Machine-learning estimates, not calculations

| formula | space group | system | theory | remark | result |
|---|---|---|---|---|---|
| zinc-blende GaSb | F-43m | one La atom in place of a host Ga atom in the first coordination shell of Co at an interstitial site | estimated HSE06 | - | fixed-charge binding energy (q = +1) 0.15 eV |
| α-Al2O3 | - | Be on Al's site next to Ge on Al's site | ML-HSE06 | shallow levels aren't counted | depth of the 0/-2 level below the CBM 2.03 eV |
| cubic diamond (C) | - | arsenic in place of one carbon atom paired with selenium at a carbon site | ML-predicted HSE06 | - | binding energy for all-neutral constituents 1.46 eV |
| quartz-type GeO2 | - | P interstitial in the +3 charge state | estimated HSE06 | - | rate-limiting migration barrier 1.55 eV |